Estimated by a model fitted to DFT

Crystal; Theory; Remark; Result
Pd4S (001)/AgTcO4 (001); ML-estimated r2SCAN+rVV10; this method failed a lab check: work of separation; separation work 1.31 J m⁻²
Nb (111)/W5Si3 (101); ML-estimated r2SCAN+rVV10; -; separation work 4.48 J m⁻²
CuAu (101)/La2O3 (0001); ML-estimated r2SCAN+rVV10; this method failed a lab check: a work of adhesion's change between two substrates; ideal work of separation (W_sep) 0.82 J m⁻²
MgB4 (100)/CaZnF4 (112); ML-estimated r2SCAN+rVV10; -; separation work 1.03 J m⁻²
Im-3 IrAs3(110) on Pnma SrZrO3(001); ML-estimated r2SCAN+rVV10; -; separation work 1.19 J m⁻²
Fd-3m HfW2(100) on Pmc21 InGaN2(010) [wurtzite (10-10)]; ML-estimated r2SCAN+rVV10; this method failed a lab check: work of separation; separation work 3.95 J m⁻²
Pm-3m YPt3(110) on Pnma CsPbBr3(010); ML-estimated r2SCAN+rVV10; this method failed a lab check: work of separation; separation work 1.45 J m⁻²
Sr3Sn2O7 (100)/Ba2ZnO3 (001); ML-estimated r2SCAN+rVV10; -; separation work 0.81 J m⁻²
In (001)/LiC (011); ML-estimated r2SCAN+rVV10; this method failed a lab check: work of separation; separation work 0.46 J m⁻²
PtCoO2 (0001)/LaRu2 (111); ML-estimated r2SCAN+rVV10; -; separation work 4.7 J m⁻²
F-43m AlP(110) on Ibam SiS2(100); ML-estimated r2SCAN+rVV10; -; separation work 0.17 J m⁻²
Sc (0001)/AlN (11−20); ML-estimated r2SCAN+rVV10; this method failed its lab check; ideal work of separation (W_sep) 2.8 J m⁻²
hexagonal NbN (10-10)/Ta5B6 (111); ML-estimated r2SCAN+rVV10; -; separation work 2.69 J m⁻²
ZrTe5 (010)/CaI2 (0001); ML-estimated r2SCAN+rVV10; this method failed a lab check: work of separation; separation work 0.17 J m⁻²
I4/m Ti5Se4(100) on Fddd SrN6(011); ML-estimated r2SCAN+rVV10; this method failed a lab check: work of separation; separation work 0.46 J m⁻²
VH2 (110)/LiTa3O8 (110); ML-estimated r2SCAN+rVV10; this method failed a lab check: work of separation; separation work 1.03 J m⁻²
Be (0001)/CsN3 (100); ML-estimated r2SCAN+rVV10; this method failed a lab check: work of separation; separation work 0.62 J m⁻²
Na (100)/SrTiO3 (110); ML-estimated r2SCAN+rVV10; this method failed a lab check: work of separation; separation work 0.77 J m⁻²
YOF (0001)/MgPSe3 (0001); ML-estimated r2SCAN+rVV10; -; separation work 0.35 J m⁻²
NbAs (001)/SrZn2P2 (0001); ML-estimated r2SCAN+rVV10; this method failed a lab check: work of separation; separation work 2.86 J m⁻²
I-42d CuAlS2(101) on Fm-3m SrO(100); ML-estimated r2SCAN+rVV10; -; separation work 0.56 J m⁻²
Pm-3n V3Sn(100) on P21/m TiS3(001); ML-estimated r2SCAN+rVV10; this method failed a lab check: work of separation; separation work 2.55 J m⁻²
SiO2 (101) [P4_12_12]/Ca3VN3 (010); ML-estimated r2SCAN+rVV10; -; separation work 2.37 J m⁻²
P42/mnm MgH2(100) on Immm K2PtS2(011); ML-estimated r2SCAN+rVV10; -; separation work 0.29 J m⁻²
NdHg (110)/Mo2B (001); ML-estimated r2SCAN+rVV10; -; separation work 2.98 J m⁻²
Ni (001)/HfSi2 (101); ML-estimated r2SCAN+rVV10; this method has passed no lab check, and failed one on pairs that react; ideal work of separation (W_sep) 4.45 J m⁻²
Pm-3m NiAl(110) on Pm-3n V3Sb(110); ML-estimated r2SCAN+rVV10; -; separation work 4.39 J m⁻²
P63/mmc Tm(10-10) on C2/c LuNbO4(010); ML-estimated r2SCAN+rVV10; this method failed a lab check: work of separation; separation work 1.8 J m⁻²
FeNi3 (100)/Ti3B4 (001); ML-estimated r2SCAN+rVV10; -; separation work 4.29 J m⁻²
Ti (0001)/TaC (110); ML-estimated r2SCAN+rVV10; this method has passed no lab check, and failed one on pairs that react; ideal work of separation (W_sep) 5.8 J m⁻²
Pd3Sn (111)/YCu5 (0001); ML-estimated r2SCAN+rVV10; -; separation work 3.48 J m⁻²
Sr (111)/TiSi (001); ML-estimated r2SCAN+rVV10; this method has passed no lab check, and failed one on pairs that react; ideal work of separation (W_sep) 1.52 J m⁻²